NiPt₄S₅ (nickel platinum sulfide) [P4₂/mmc], temperature: 300
functional: ML-DFT-r2SCAN
mean lattice thermal conductivity with one isotope of each element at 300 K by the Boltzmann equation in r2SCAN: 45 W/(m K)

Li₆WO₆ (lithium tungsten oxide) [R3̄], 300 K
functional: ML-DFT-r2SCAN
isotopically pure lattice thermal conductivity: 3.9 W/(m K)

LiMg₄RhClF₁₃ [Fmmm], 300 K
functional: ML-DFT-r2SCAN
isotopically pure lattice thermal conductivity: 4.1 W/(m K)

SrZrCu₃AgTe₃S₂ [C2/m], temperature: 300
functional: ML-DFT-r2SCAN
mean lattice thermal conductivity with one isotope of each element at 300 K by the Boltzmann equation in r2SCAN: 0.62 W/(m K)

Mn₆Zn₄Te₁₅O₄₀ [P1], 300 K
functional: ML-r²SCAN+U
isotopically pure lattice thermal conductivity: 1.29 W/(m K)

K₂Ga₆Ag₃P₃Se₈ [Cc]
functional: ML-DFT-r2SCAN
mean lattice thermal conductivity with one isotope of each element at 300 K by the Boltzmann equation in r2SCAN: 0.49 W/(m K)

SnSeO₄ [C2/c], 300 K
functional: ML-r²SCAN+U
isotopically pure lattice thermal conductivity: 2.16 W/(m K)

RbAgHfS3 [Cmcm], at 300 K
functional: ML-DFT-r2SCAN
isotopically pure lattice thermal conductivity: 1.64 W/(m K)